Approximate values from a learned model (not calculations)

ML-r²SCAN run on RbAlSe2O8 (P-3m1, #164) finished: estimated band gap = 4.3 eV
ML-r2SCAN with HSE06 band edges run on LaPt5 on a Si(111) substrate (remark: this method failed a lab check) finished: electron barrier = 0.7 eV
ML-r²SCAN run on amorphous SiO2/HfO2 with a mixed-oxide dipole layer (50% Mg, 50% Sc) (remark: a learned potential made the glass; this method failed a lab check; the HfO2 is largely crystalline) finished: threshold shift = -0.26 V
ML-r2SCAN+rVV10 with HSE06 band edges run on YSbSe3 (P21/m), Se vacancy (remark: further charges may be stable) finished: transition level above valence band (0/-1) = 1.1 eV
ML-r²SCAN run on AgCuCdPrF8 (P-6, #174) finished: hole mass = 23 m_e
ML-r²SCAN run on CaSi2O5 (P-1, #2), neutral calcium monovacancy, Ca-rich limit finished: formation energy = 10.6 eV
ML-DD-RSH-CAM run on Cu3NbS4 (copper niobium sulfide) (I-4, #82), hydrogen interstitial (remark: further charges may be stable) finished: transition level above valence band (+1/0) = 1.6 eV
ML-r²SCAN run on Tb2Si3MoPt6Pb2 (C2/m, #12) finished: plasma frequency = 2.6 eV
ML-r2SCAN+rVV10 run on non-crystalline Te0.52W0.48O2.48 (remark: a learned potential made the glass) finished: Young's modulus = 45 GPa
ML-r2SCAN+U run on FeCuTeO5F (Pna21, #33) finished: formation energy = -1.4 eV per atom
an ML model of a learned potential run on amorphous Si59Ti35Mg6 oxide finished: density = 2.7 g/cm³
ML-r²SCAN run on Mg3Au2Ca (11-3) (C2/m, #12) finished: adsorption energy of OOH by r2SCAN = 1.6 eV
ML-r²SCAN run on Au3Si2S8I (001) (C2/c, #15), from the bulk band edges finished: ionization energy = 6.2 eV
ML-r²SCAN run on non-crystalline Al0.64Lu0.36O1.5 (remark: a learned potential made the glass) finished: static dielectric constant = 11
ML-r²SCAN run on Sr3Ca6Nb2O23 (C2/c) finished: shear modulus = 41 GPa
ML-r²SCAN run on a-Ni0.84P0.16 (remark: a learned potential made the glass) finished: density = 8.4 g/cm³
ML-r²SCAN run on SnLi3Ge2 (130) (Cmmm, #65) finished: surface energy = 0.5 J/m²
ML-r²SCAN run on ReLiNaO3 (P63/mcm, #193) finished: hole mass = 2.7 m_e
ML-r2SCAN with HSE06 band edges run on TaSn2 on a diamond(001) substrate (remark: this method failed a lab check) finished: electron barrier = 4.1 eV
ML-r²SCAN run on TcZnLa15Se7S8O25 (Pm, #6) finished: electron effective mass = 7 electron masses
ML-r2SCAN+rVV10 with HSE06 band edges run on Na4CrCd2Ge4S13 (Cc), Sc on Ge's site, in the growth that favours it most (remark: further charges may be stable) finished: formation energy with Fermi level in mid gap = 1.2 eV
ML-r2SCAN+rVV10 with HSE06 band edges run on Im-3m Nb(110) on C2/m AlWO4(20-1) (remark: this method failed a lab check) finished: electron barrier = 0.3 eV
ML-r2SCAN with HSE06 band edges run on V3Pd on a BeTe(001) substrate (remark: this method failed a lab check) finished: electron barrier = 2.1 eV
ML-r²SCAN run on CrMn3Mg2S8 (P21/c, #14) finished: formation energy = -1.1 eV per atom
ML-r2SCAN+rVV10 with HSE06 band edges run on K-terminated KMgF3(001) (cubic perovskite type) with a TiN(001) overlayer finished: electron barrier = 3.0 eV
ML-r2SCAN+rVV10 run on GeTeSe4 (10-17) (R-3m, #166) finished: surface energy = 0.3 J/m²
an ML model of a dielectric-dependent hybrid with spin–orbit coupling run on interface of KTa0.5Nb0.5O3 with BiInO3 grown on PbHfO3(001) (remark: this method failed a lab check) finished: electron barrier from the first layer into the second = 0.8 eV
ML-r²SCAN run on NiLa2Sb (001) (Amm2, #38) finished: adsorption energy of F by r2SCAN = -2.9 eV
ML-r²SCAN run on Sr2GeO4 (strontium orthogermanate) (I4/mmm, #139), (110) surface plane finished: ionization energy = 5.9 eV
ML-r2SCAN+rVV10 run on Rh(110)/MoSSe monolayer (Se side down) finished: unrelaxed work of separation = 1.6 J/m²
ML-r2SCAN+rVV10 run on YbSrRb2P2 (P-4m2, #115) finished: electron effective mass = 0.5 electron masses
ML-HSE06 run on IrS2 (Pnma), F on S's site (remark: further charges may be stable) finished: transition level above valence band (0/-1) = 1.0 eV